Rough figures, taken from calculations and perturbed at random

Crystal, Symmetry, Case, Theory, Remark, Result
alpha-Al2O3, R-3c, C_O-Y_Al complex, approximate HSE06, C_O–Y_Al(+4) may not be converged; the host may rearrange around C_O–Y_Al(+4), +4/+3 ionization level above the VBM 1.95 eV
quartz (SiO2), P3221, "complex of a zirconium atom occupying a silicon site and an extra, interstitial lithium atom", approximate HSE06, the host may rearrange around Zr_Si–Li_i(-1), transition level above valence band (0/-1) 6.26 eV
monoclinic HfO2, -, C_O-W_Hf pair, approximate HSE06, C_O–W_Hf can rearrange into a lower defect, -2/-3 level relative to the VBM 5.37 eV
4H-SiC, -, arsenic substituting for silicon next to a carbon atom at an interstitial site, approximate HSE06, -, thermodynamic +2/+1 level above the valence band 0.52 eV
HfZrO4, Pc, "complex of a Ta atom occupying a Hf site and Y at a Hf site, an ordered alloy", approximate HSE06, -, 0/-1 ionization level above the VBM 4.66 eV
2H-AlN, -, Si on the Al sublattice next to the V_Al defect, approximate HSE06, -, transition level above valence band (+1/0) 1.41 eV
HfSiO4, I41/amd, vacancy on the Si sublattice immediately neighbouring a single P atom replacing Si, approximate HSE06, P_Si–v_Si(-3) may not be converged; P_Si–v_Si(-5) has rearranged away from the named sites; P_Si–v_Si(-5) may not be converged; P_Si–v_Si can rearrange into a lower defect, transition level above valence band (-3/-5) 6.55 eV
beta-Si3N4, -, Al_Si-Ge_Si pair, approximate HSE06, -, (0/-1) level measured from the valence band maximum 0.65 eV
cubic Y2O3, Ia-3, complex of nitrogen at an oxygen site and a H_i interstitial, approximate HSE06, -, "+3/0 level, VBM-referenced 1.65 eV"